At the ML-DFT (r2SCAN) level, Pd5Zn3 (space group Cmmm) shows a shear modulus G of 53 GPa.

At the ML-DFT (r2SCAN) level, Ba3Tm4Be12Se3O30 (space group R3, #146) shows a total (electronic + ionic) dielectric constant of 12.1.

At the ML-r2SCAN+rVV10 level, NaCl (100) deposited on Ca2ZnN2 (001) (remark: this method failed a lab check) shows an ideal work of separation (W_sep) of 0.44 J/m².

According to ML-r2SCAN with HSE06 band edges, the point defect Ga_Te in LaGaAg2Te4 (space group I-42d, #122) (remark: further charges may be stable) has a (+/0) thermodynamic transition level above the valence band edge of 0.42 eV.

According to ML-r2SCAN+rVV10, SiC (110) (F-43m) deposited on SrAl4O7 (100) (remark: this method failed a lab check) has an ideal work of separation (W_sep) of 1.47 J/m².

At the ML-DFT-LDA level, Lu2Sc4SN8 (space group C2/m, #12) shows a compression modulus of 194 GPa.

At the ML-TASK level, Na10EuSn12 (space group I-43m) shows an estimated bandgap of 0.95 eV.

At the ML-r2SCAN+rVV10 with HSE06 band edges level, MoSi2 (001) on top of Bi4Si3O12 (110) (remark: this method failed a lab check) shows a Φ_Bn of 2.05 eV.

According to ML-HSEsol, K2Pb2(O2)3 (space group C2/m, #12) has an E_f of -1.01 eV/atom.

At the ML-r2SCAN+rVV10 with HSE06 band edges level, AlNbO4 (001)/La2GeI2 (0001) shows a barrier height for holes going from AlNbO4 to La2GeI2 of -3.21 eV.

At the ML-r2SCAN+rVV10 with HSE06 band edges level, Pm-3m MgPd(110) on Fm-3m MgO(100) (remark: this method failed a lab check) shows a Φ_Bn of 3.16 eV.

According to ML-DFT (r2SCAN), the (001) surface of Zr2Ta4C3P3 (space group C2/c) has a vacuum work function of 4.70 eV.

According to ML-r2SCAN+rVV10, Nb3Si2 (100) deposited on Sr3P4 (010) (remark: this method failed a lab check) has an ideal work of separation (W_sep) of 2.12 J/m².

According to ML-r2SCAN+rVV10 with HSE06 band edges, the point defect S_P in CdSbP (space group C2, #5) (remark: further charges may be stable) has a (+/0) thermodynamic transition level above the valence band edge of 0.69 eV.

At the ML-r2SCAN+rVV10 level, Sb (0001) deposited on MgMoN2 (10-10) (remark: this method failed a lab check) shows an ideal work of separation (W_sep) of 0.80 J/m².

At the ML-DFT (r2SCAN) level, Ca3Be2HgP6O21 (space group Cm, #8) shows an isotopically pure average lattice thermal conductivity at 300 K (r2SCAN, BTE) of 1.36 W m⁻¹ K⁻¹.

At the ML-r2SCAN, quasi-harmonic to first order level, Rh3CuGe6 (space group I4/mmm) shows a r²SCAN orientation-averaged coefficient of linear thermal expansion at 300 K of 13.1 10⁻⁶/K.

At the ML-DFT (r2SCAN) level, Na4TiO4 (space group P-1, #2) (absolute temperature 300 K) shows a κ_L (isotopically pure) of 3.7 W m⁻¹ K⁻¹.

At the ML-r2SCAN+rVV10 level, the Co (0001)/NiSi (011) interface (remark: this method failed a lab check) shows a separation work of 3.58 J/m².

At the ML-r2SCAN+rVV10 with HSE06 band edges level, Al (111) on top of SrO (100), coincidence cell 2 (remark: this method failed a lab check) shows a Φ_Bn of 1.08 eV.

At the ML-r2SCAN+rVV10 with HSE06 band edges level, P-4m2 AlInP2(100) [zincblende (110)] on R-3m RbLuS2(0001) shows a barrier height for holes going from AlInP2 to RbLuS2 of -1.37 eV.

At the ML-r2SCAN+rVV10 level, Zr16H22C15O14 (space group P-1, #2) shows a shear modulus G of 42.7 GPa.

According to ML-DFT (r2SCAN), a-Ca28Fe58La14 (remark: a learned potential made the glass) has an energy of formation ΔE_f of 0.20 eV/atom.

At the ML-r2SCAN+rVV10 with HSE06 band edges level, P-3m1 Tm2O2S(0001) on Pm-3m BaSnO3(100) (remark: 4f levels left out) shows a barrier height for holes going from Tm2O2S to BaSnO3 of 1.41 eV.